Estimates for ideal, clean interfaces

surrogate r²SCAN+rVV10 gives the tetragonal InGaSb₂ (112) [zincblende (110)]/orthorhombic barium indate (100) interface a work of separation (WoS) of 1.95 J/m^2.
surrogate r²SCAN+rVV10 predicts that the cubic YbHg (111)/rhombohedral HgIn (112̄0) interface has a work of separation (WoS) of 1.85 J/m^2.
surrogate r²SCAN+rVV10 predicts that the tetragonal TiGa₃ (112)/cubic gold (110) interface has a work of separation (WoS) of 2.33 J/m^2.
surrogate r²SCAN+rVV10 predicts that the rhombohedral PtCoO₂ (011̄2)/cubic TbZn (100) interface has a work of separation (WoS) of 3.98 J/m^2.
surrogate r²SCAN+rVV10 gives Im-3m Mo(100) on Fm-3m Th(100) a work of separation (WoS) of 3.79 J/m^2.
surrogate r²SCAN+rVV10 gives the rhombohedral bismuth (0001)/cubic aluminum phosphide (111)A interface (remark: this method failed a lab check: work of separation) a work of separation (WoS) of 0.68 J/m^2.
surrogate r²SCAN+rVV10 gives the orthorhombic Na₂PtO₂ (010)/trigonal hafnium diselenide (0001) interface a work of separation (WoS) of 0.57 J/m^2.
surrogate r²SCAN+rVV10 predicts that the hexagonal beryllium (101̄0)/silica (110) (I4̄2d) interface (remark: this method failed a lab check: work of separation) has a work of separation (WoS) of 1.89 J/m^2.
surrogate r²SCAN+rVV10 gives the tetragonal dinickel boride (101)/tetragonal tin dioxide (100) interface (remark: this method failed a lab check: work of separation) a work of separation (WoS) of 2.08 J/m^2.
surrogate r²SCAN+rVV10 gives the cubic niobium-tin (111)/cubic AuZn (111) interface a work of separation (WoS) of 3.64 J/m^2.
surrogate r²SCAN+rVV10 gives the hexagonal cadmium (101̄1)/cubic K₃OI (100) interface (remark: this method failed a lab check: work of separation) a work of separation (WoS) of 0.99 J/m^2.
surrogate r²SCAN+rVV10 gives the cubic BaNbO₃ (100)/rhombohedral CuRhO₂ (101̄4) interface (remark: this method failed a lab check: work of separation) a work of separation (WoS) of 2.74 J/m^2.
surrogate r²SCAN+rVV10 gives the hexagonal Ti₂AlN (0001)/cubic lanthanum dihydride (111) interface a work of separation (WoS) of 2.17 J/m^2.
surrogate r²SCAN+rVV10 predicts that the cubic sodium (100)/tetragonal Mo₃B₂ (110) interface has a work of separation (WoS) of 1.65 J/m^2.
surrogate r²SCAN+rVV10 predicts that the cubic FeNi₃ (100)/cubic bismuth iridate (100) interface has a work of separation (WoS) of 2.46 J/m^2.
surrogate r²SCAN+rVV10 gives Rh(001) on W-ended WC(0001) (tungsten carbide structure) (remark: this method has passed no lab check, and failed one on pairs that react) an interfacial cleavage energy of 6.04 J/m^2.
surrogate r²SCAN+rVV10 predicts that the hexagonal Nb₃S₄ (101̄0)/cubic Mo₃Ge (100) interface has a work of separation (WoS) of 2.47 J/m^2.
surrogate r²SCAN+rVV10 predicts that the cubic SmRh (110)/tetragonal niobium arsenide (101) interface has a work of separation (WoS) of 2.84 J/m^2.
surrogate r²SCAN+rVV10 predicts that the trigonal dititanium oxide (0001)/hexagonal molybdenum diselenide (0001) interface (remark: this method failed a lab check: work of separation) has a work of separation (WoS) of 1.92 J/m^2.
surrogate r²SCAN+rVV10 predicts that the orthorhombic iron monoboride (001)/cubic iron (111) interface has a work of separation (WoS) of 3.78 J/m^2.
surrogate r²SCAN+rVV10 predicts that R-3c Al2O3(0001) on R-3m RbSmS2(0001) has a work of separation (WoS) of 0.43 J/m^2.
surrogate r²SCAN+rVV10 predicts that the cubic vanadium nitride (100)/cubic yttrium antimonide (100) interface has a work of separation (WoS) of 1.06 J/m^2.
surrogate r²SCAN+rVV10 gives the tetragonal hafnium dihydride (101)/hexagonal cadmium bromide (0001) [4H polytype] interface (remark: this method failed a lab check: work of separation) a work of separation (WoS) of 0.27 J/m^2.
surrogate r²SCAN+rVV10 gives Fm-3m Pt(111) on I4/mcm Ta5Ge3(101) a work of separation (WoS) of 5.35 J/m^2.